Machine-learning estimates, not calculations

## 2H-molybdenum disulphide in P63/mmc, hexagonal, N substitutional on S paired with a Li interstitial defect
surrogate HSE results
binding energy (positive if they attract) (Fermi level at the valence band's top): 0.6 eV

## CaF2 in Fm-3m, interstitial C next to interstitial Ni
ML-HSE results
binding energy (positive if they attract) (C_i(+2) + Ni_i(+1) → C_i–Ni_i(+3)): -0.46 eV

## 4H-silicon carbide, Sb substitutional on Si paired with a Sn substitutional on C
surrogate HSE results
binding energy (positive if they attract) (between neutral defects): -0.32 eV

## zinc-blende GaSb in F-43m, Y on Ga's site next to Y on Ga's site
estimated HSE results
binding energy (positive if they attract) (between neutral defects): -0.09 eV

## rhombohedral LAO in R-3c, rhombohedral, Ga substitutional on La paired with a P substitutional on O
ML-HSE results
binding energy (positive if they attract) (Ga_La(0) + P_O(+7) → Ga_La–P_O(+7)): 1.88 eV

## alpha-stannous oxide in P4/nmm, tetragonal, Si substitutional on O paired with a Si substitutional on Sn
ML-estimated HSE results
binding energy (positive if they attract) (Si_O(+4) + Si_Sn(0) → Si_O–Si_Sn(+4)): 1.23 eV

## rutile stannic oxide, Be substitutional on Sn paired with a Zn substitutional on Sn
estimated HSE results
binding energy (positive if they attract) (Be_Sn(0) + Zn_Sn(-1) → Be_Sn–Zn_Sn(-1)): 1.41 eV

## C in Fd-3m, Mo on C's site next to Zn on C's site
ML-predicted HSE results
binding energy (positive if they attract) (Mo_C(+2) + Zn_C(-1) → Mo_C–Zn_C(+1)): 4.73 eV

## zinc(II) oxide, Y substitutional on Zn paired with a N interstitial defect
estimated HSE results
binding energy (positive if they attract) (between neutral defects): 1.81 eV

## anatase titania, Lu substitutional on Ti paired with a Mo substitutional on Ti
surrogate HSE results
binding energy (positive if they attract) (Lu_Ti(-1) + Mo_Ti(+1) → Lu_Ti–Mo_Ti(0)): 0.1 eV

## monoclinic ordered Hf0.5Zr0.5O2 in Pc, monoclinic, Ga substitutional on Hf paired with a Co interstitial defect, an ordered alloy
ML-HSE results
binding energy (positive if they attract) (between neutral defects): 4.08 eV

## c-indium(III) oxide, Lu substitutional on In paired with a N substitutional on O
estimated HSE results
binding energy (positive if they attract) (Fermi level at the host's own trapped hole's level): -0.27 eV

## silicon, C interstitial defect paired with a Cl interstitial defect
ML-HSE results
binding energy (positive if they attract) (C_i(0) + Cl_i(+1) → C_i–Cl_i(+1)): 1.6 eV

## beta-gallium(III) oxide in C2/m, monoclinic, Be substitutional on Ga paired with a La substitutional on Ga
ML-predicted HSE results
binding energy (positive if they attract) (Fermi level at the host's own trapped hole's level): 0.77 eV

## wurtzite GaN in P63mc, interstitial Ga next to interstitial Ga
ML-HSE results
binding energy (positive if they attract) (Ga_i(+1) + Ga_i(+1) → Ga_i–Ga_i(+2)): 0.58 eV

## α-quartz germania, K substitutional on Ge paired with a Ge vacancy
estimated HSE results
binding energy (positive if they attract) (Fermi level at mid-gap): 3.92 eV

## β-silicon nitride in P63/m, hexagonal, Sn substitutional on Si paired with a Si vacancy
estimated HSE results
binding energy (positive if they attract) (Fermi level at the conduction band's bottom): -1.76 eV

## wurtzite AlN in P63mc, O on N's site next to interstitial vanadium (V, which isn't a vacancy)
ML-HSE results
binding energy (positive if they attract) (between neutral defects): 1.48 eV

## gallium(III) phosphide, Ga vacancy paired with a native P interstitial
ML-estimated HSE results
binding energy (positive if they attract) (between neutral defects): 3.42 eV

## monoclinic HfO2 in P21/c, Re on Hf's site next to interstitial Li
ML-HSE results
binding energy (positive if they attract) (Fermi level at mid-gap): -0.08 eV

## baddeleyite (zirconium dioxide), Ga substitutional on O paired with a Ti substitutional on Zr
ML-estimated HSE results
binding energy (positive if they attract) (Ga_O(+1) + Ti_Zr(0) → Ga_O–Ti_Zr(+1)): 1.32 eV

## Si2N2O in Cmc21, Mg on Si's site next to Se on N's site
ML-HSE results
binding energy (positive if they attract) (Mg_Si(-2) + Se_N(-1) → Mg_Si–Se_N(-3)): -0.56 eV

## gallium(III) arsenide, Si substitutional on Ga paired with a Ta substitutional on Ga
surrogate HSE results
binding energy (positive if they attract) (Fermi level at mid-gap): -0.19 eV

## magnesia, Se substitutional on O paired with a Sn substitutional on Mg
ML-HSE results
binding energy (positive if they attract) (Se_O(0) + Sn_Mg(-1) → Se_O–Sn_Mg(-1)): 0.53 eV

## zinc-blende Si0.5Ge0.5, F substitutional on Si paired with an O interstitial defect, an ordered alloy
estimated HSE results
binding energy (positive if they attract) (F_Si(+2) + O_i(0) → F_Si–O_i(+2)): 0.94 eV

## monoclinic IGZO in P2/m, monoclinic, Sr substitutional on In paired with a Zn-on-Ga antisite, an ordered alloy
ML-estimated HSE results
binding energy (positive if they attract) (Fermi level at mid-gap): -0.36 eV

## diamond-cubic Ge in Fd-3m, Al on Ge's site next to interstitial Ni
ML-predicted HSE results
binding energy (positive if they attract) (Al_Ge(-1) + Ni_i(0) → Al_Ge–Ni_i(-1)): 0.18 eV

## zircon-type ZrSiO4, Nb substitutional on Zr paired with a P substitutional on Si
estimated HSE results
binding energy (positive if they attract) (Nb_Zr(0) + P_Si(-1) → Nb_Zr–P_Si(-1)): 0.62 eV

## 2H-tungsten diselenide in P63/mmc, hexagonal, Be substitutional on W paired with a Re substitutional on W
surrogate HSE results
binding energy (positive if they attract) (Be_W(-2) + Re_W(0) → Be_W–Re_W(-2)): 1.01 eV

## 2H-tungsten disulphide, Be substitutional on W paired with a Ti substitutional on W
estimated HSE results
binding energy (positive if they attract) (Be_W(0) + Ti_W(-1) → Be_W–Ti_W(-1)): 0.69 eV

## alpha-quartz SiO2 in P3221, Ba on Si's site next to interstitial F
ML-HSE results
binding energy (positive if they attract) (Ba_Si(0) + F_i(0) → Ba_Si–F_i(0)): 2.43 eV

## indium(III) phosphide, F substitutional on P paired with a Zn substitutional on In
ML-HSE results
binding energy (positive if they attract) (F_P(0) + Zn_In(-1) → F_P–Zn_In(-1)): 0.36 eV